Surrogate-model predictions:

Task: estimate the ML-DFT-r2SCAN result for GeNi2Pt2 (space group C2/c).
Answer: formation enthalpy -0.20 eV atom⁻¹

Task: estimate the ML-r2SCAN with hybrid band edges result for an a-Sn0.8Sc0.2O1.38N0.35 gate dielectric on GaN (remark: a learned potential made the glass; this method failed a lab check).
Answer: E_c(Sn0.8Sc0.2O1.38N0.35) - E_c(GaN) -0.66 eV

Task: estimate the ML-r2SCAN+rVV10 result for MgH5C4N3ClF (space group P-1) (remark: without LO-TO splitting).
Answer: highest Γ-point phonon frequency 3444 cm^-1

Task: estimate the ML-DFT-r2SCAN result for a neutral Ti vacancy in CaTiO3 (space group C2/c) (Ti-rich).
Answer: E_f 13.55 eV